Surrogate-model predictions

* TiO2, -1 state of Re on Ti moving with a neighbouring V_Ti, anatase: ML-estimated r2SCAN hopping barrier for long-range diffusion 3.03 eV
* HfSiO4 [I41/amd], Te migration by the interstitial mechanism, zircon-type, charge -2: surrogate r2SCAN kinetic barrier to long-range diffusion 0.58 eV
* ZnTe, Ta on the Zn site paired with a Zn vacancy carrying total charge -1, zinc-blende: surrogate r2SCAN long-range migration barrier 1.64 eV
* rhombohedral LiTaO3, interstitial Fe [+3]: surrogate r2SCAN migration barrier 2.16 eV
* polar orthorhombic HfO2, interstitially diffusing Al in charge state -1: estimated HSE06 energy barrier for diffusion (excluding formation) 1.64 eV
* SiC, Ta(C) diffusing via V(C) in the -1 charge state, 3C: estimated HSE06 migration barrier 5.5 eV
* ZrSiO4 [I41/amd], migration of interstitial Sb, zircon-type, charge +5: surrogate r2SCAN migration barrier 1.77 eV
* CdTe [F-43m], Cr migration by the interstitial mechanism, zinc-blende, charge 0: ML-predicted r2SCAN migration energy 0.55 eV
* Si [Fd-3m], H on the Si site paired with a Si vacancy in the +1 charge state, diamond-cubic: ML-r2SCAN rate-limiting migration barrier 1.46 eV
* litharge-type SnO, Br_i^+1: ML-r2SCAN migration enthalpy 0.74 eV
* Si2N2O, 0 state of interstitially diffusing Ti, orthorhombic: estimated r2SCAN migration barrier 0.8 eV
* BAs [F-43m], Br on interstitial sites in the -1 charge state, zinc-blende: estimated r2SCAN long-range migration barrier 1.55 eV
* garnet Y3Al5O12, Be interstitial with charge +2: ML-predicted r2SCAN hopping barrier for long-range diffusion 0.86 eV